Surrogate-model predictions

Compound	Functional	Work of separation [J/m²]
ThTe (110) (Pm3̄m) covered by Mg (0001) (P6₃/mmc)	ML-predicted r2SCAN+rVV10	1.15